# Estimates from a network trained on simulations for known or invented materials

1. F2Ni (Fm-3m), (111) surface, from the bulk band edges: ML-r2SCAN+U VBM depth below vacuum 8.6 eV
2. GeIn4S4 (Pa-3), (100) surface: ML-DFT (r2SCAN) γ_surf 0.6 J/m2
3. Li2MgBr4 (Cmmm), V on Li's site: ML-r2SCAN with HSE06 band edges (remark: further charges may be stable) transition level ε(+1/0) measured from the VBM 3.8 eV
4. Pd2Pt3Sb4 (C2/m): ML-DFT (r2SCAN) bulk modulus B 129 GPa
5. LaSe/BP(110) Schottky junction: ML-r2SCAN with HSE06 band edges (remark: this method failed a lab check) Ec − EF at the interface 1.4 eV
6. 4H-SiC covered by amorphous Lu0.7Si0.3O1.65: ML-r2SCAN with hybrid band edges (remark: a learned potential made the glass; this method failed a lab check) conduction band offset (Lu0.7Si0.3O1.65 relative to 4H-SiC) 1.0 eV
7. Cs2Li4O3 (I4/mmm): ML-hybrid DFT (HSE06) predicted bandgap energy 3.8 eV
8. Ag6Nd2Zn3 (Cmcm): ML-DFT (r2SCAN) unscreened plasma frequency 3.6 eV
9. Ba4Ca3GeH14Sr2 (P-1): ML-DFT (r2SCAN) high-frequency relative permittivity 5.4
10. BaCu2Se2 (Pnma), K-for-Ba substitution: ML-hybrid DFT (HSE06) (remark: further charges may be stable) transition level ε(0/-1) measured from the VBM 0.0 eV
11. Be2La2O5 (C2/c), (10-1) surface: an ML model of the study of adsorption in HSE06 (starting from r2SCAN's structures) HSE06 adsorption energy of F 0.8 eV
12. BaFe5NaO10Rb2 (P-1): ML-r2SCAN+U hole effective mass mp* 12 mₑ
13. Au2In3PdY3 (P-62m): ML-DFT (r2SCAN) predicted bandgap energy 0.0 eV
14. TiN(001) on Nb2O5(100) (B-type pentoxide structure): ML-r2SCAN+rVV10 with HSE06 band edges Ec − EF at the interface 0.4 eV
15. Pt(001) deposited on Nb-ended Nb2AlC(0001) (211 MAX structure): ML-r2SCAN+rVV10 (remark: this method failed a lab check) work of separation 6.3 J/m2
16. Fm-3m LiF(100) on Fm-3m SnTe(100), fit 2: ML-r2SCAN+rVV10 (remark: this method failed a lab check) work of separation 0.2 J/m2